crystal, symmetry, method, low-frequency dielectric constant
orthorhombic BiAuO2, Immm, ML-r2SCAN, 22.1